crystal  symmetry  case  functional  remark  result
amorphous Fe0.72Cr0.05P0.23  -  -  ML-DFT (r2SCAN)  a learned potential made the glass  energy of formation -0.12 eV per atom
cesium sodium bromide Cs2Na3Br5  C2/m  -  ML-r2SCAN+rVV10  -  estimated band gap 4.71 eV
amorphous As0.32Te0.42Se0.26  -  -  an ML model of a learned potential  -  mass density (ρ) 5.02 g/cc
lead ytterbium selenide PbYb2Se4  Pnma  -  ML-hybrid DFT (HSE06)  -  estimated band gap 1.01 eV
Ba3GeO  Imma  -  ML-r2SCAN and r2SCAN+rVV10  -  total (electronic + ionic) dielectric constant 40.7
Gd2O3(110)/RbDyO2(10-14) interface, coincidence cell 2  -  -  ML-r2SCAN+rVV10 with HSE06 band edges  4f levels left out  valence band offset Ev(film) − Ev(substrate) -0.27 eV
Ba0.5Pb0.5Ti0.5Ge0.5O3/BaGe0.5Sn0.5O3 heterostructure, (001) orientation, at the in-plane lattice constant of LaScO3  -  -  an ML model of a dielectric-dependent hybrid + SOC  this method failed a lab check  conduction band offset Ec(second layer) − Ec(first layer) -2.25 eV
Al2CdInTeAs3  P63mc  -  ML-DFT (r2SCAN)  -  high-frequency dielectric constant ε∞ (r2SCAN) 9.2
NbSe2 contact to ML PdS2  -  -  ML-r2SCAN+rVV10  -  ideal work of separation (unrelaxed) 0.30 J/m2
Ir-Cu-Pd-Zn compound IrCuPd2Zn2  P4mm  -  ML-r2SCAN+rVV10  -  formation energy from the elements -0.28 eV per atom
SrCl2(111) on Co2B(101), coincidence cell 2  -  -  ML-r2SCAN+rVV10  this method failed a lab check  ideal work of separation (W_sep) 0.70 J/m2
ruthenium rhodium silicide Ru3Rh3Si2  P21  -  ML-DFT (r2SCAN)  -  incompressibility 268 GPa
La3Ga5SiO14  P3  -  ML-DFT (r2SCAN)  -  total (electronic + ionic) dielectric constant 25.3
amorphous SiO2/HfO2 interface modified by an oxide layer of 75 at.% Pr and 25 at.% Nb on a cation basis  -  -  ML-DFT (r2SCAN)  a learned potential made the glass; this method failed a lab check; the HfO2 is largely crystalline  threshold voltage shift -0.463 V
InP0.75As0.25/In0.625Al0.0625Ga0.3125As heterostructure, (110) orientation, at the in-plane lattice constant of In0.625Al0.375As  -  -  ML-HSE06 + SOC  this method failed a lab check  conduction band offset Ec(second layer) − Ec(first layer) -0.21 eV
omega-phase Ti  -  isolated Ga impurity  ML-DFT (r2SCAN)  -  solution enthalpy referenced to the pure solute element -1.08 eV